Machine-learning estimates, not calculations

Formula; Symmetry; Case; Functional; Remark; Result
wurtzite GaN; P63mc; V_N-Be_i pair; estimated HSE06; -; binding energy (positive if they attract) (Fermi level at the conduction band's bottom) 2.68 eV
Si-I; -; Pt occupying one Si site adjacent to a single Cl interstitial; ML-HSE06; -; fixed-charge binding energy (q = -1) 1.37 eV
α-quartz SiO2; -; Se substituting for O paired with Te replacing an O atom; estimated HSE06; -; binding energy at E_F = the conduction band's bottom 0.66 eV
InP; -; mobile interstitial C [+4], zinc-blende; surrogate r2SCAN; -; activation energy for migration 1.71 eV
monoclinic HfO2; -; Al on Hf's site next to interstitial O; ML-predicted HSE06; -; fixed-charge binding energy for Al_Hf(-1) + O_i(0) → Al_Hf–O_i(-1) 0.63 eV
zircon-type ZrSiO4; -; one Sr atom in place of a host Si atom next to the Cl_i defect; ML-HSE06; shallow levels aren't counted; 0/-1 ionization level above the VBM 1.91 eV
Cu2O; Pn-3m; La_Cu substitutional defect as a nearest neighbour of Zn at a site normally held by Cu; ML-HSE06; shallow levels aren't counted; location of ε(+2/+1) above the valence band edge 0.9 eV
2H-WSe2; P63/mmc; single Sn atom replacing W adjacent to the Mg-on-W substitution; estimated HSE06; -; binding energy, neutral complex from neutral partners 0.62 eV
zinc-blende CdTe; F-43m; first-neighbour pair formed by Si on the Cd sublattice and one Al atom in place of a host Cd atom; ML-predicted HSE06; shallow levels aren't counted; +3/+1 level below the conduction band minimum 0.48 eV
wurtzite ZnO; P63mc; Re_Zn-Zr_Zn complex; surrogate HSE06; -; charge-conserving binding energy for Re_Zn(+1) + Zr_Zn(+2) → Re_Zn–Zr_Zn(+3) -0.76 eV
SiGe, ordered as zinc blende (the real alloy is random); -; interstitial Cr atom in the first coordination shell of one B atom in place of a host Si atom; surrogate HSE06; -; complex binding energy with E_F at the valence band's top 0.87 eV
tetragonal SrTiO3; -; complex of the Ga_Ti substitutional defect and substitutional Ge on the Sr site at nearest-neighbour separation; ML-HSE06; -; complex binding energy with E_F at the host's own trapped hole's level 0.29 eV
BN; P63/mmc; interstitial Pd atom carrying total charge +2, hexagonal; ML-r2SCAN; -; hopping barrier for long-range diffusion 0.41 eV
wurtzite AlN; -; Lu substituting for Al and Sc on the Al sublattice on neighbouring sites; estimated HSE06; -; energy gain upon Lu_Al(0) + Sc_Al(0) → Lu_Al–Sc_Al(0) -0.05 eV
monoclinic ZrO2; P21/c; Ag on Zr's site next to interstitial Be; ML-HSE06; -; charge-neutral pair binding energy 7.57 eV
bixbyite Y2O3; -; C on Y's site next to interstitial Cl; ML-predicted HSE06; -; binding energy of the +4 complex 0.5 eV
2H-WS2; P63/mmc; nearest-neighbor pair of a Si_W substitution and selenium substituting for sulfur; ML-estimated HSE06; -; binding energy at E_F = mid-gap -0.04 eV
zinc-blende GaAs; -; 1NN complex of a single Nb atom replacing Ga with a single Ta atom replacing Ga; ML-estimated HSE06; -; energy lowering upon pairing, Nb_Ga(0) + Ta_Ga(+1) → Nb_Ga–Ta_Ga(+1) 0.27 eV
β-Si3N4; P63/m; Zr_Si substitutional defect adjacent to the Cr_i defect; ML-predicted HSE06; -; energy gain upon Zr_Si(0) + Cr_i(+3) → Zr_Si–Cr_i(+3) 0.43 eV
α-Al2O3; R-3c; substitutional C on the Al sublattice paired with a Na atom at an interstitial site; estimated HSE06; -; pair binding energy at total charge -3 3.71 eV
CoSi2; -; P_Co–V_Co pair, fluorite-type; ML-estimated r2SCAN; -; migration enthalpy 2.73 eV
4H-SiC; -; C_Si-Se_C pair; surrogate HSE06; -; binding energy for all-neutral constituents 2.09 eV
HfZrO4; Pc; complex of aluminum substituting for hafnium and potassium on the hafnium site, an ordered alloy; surrogate HSE06; -; defect-pair binding energy for Al_Hf(-1) + K_Hf(-1) → Al_Hf–K_Hf(-2) 1.37 eV
MgO; Fm-3m; substitutional iron on the magnesium sublattice next to a nitrogen atom at an interstitial site; ML-estimated HSE06; shallow levels aren't counted; 0/-1 level relative to the VBM 4.2 eV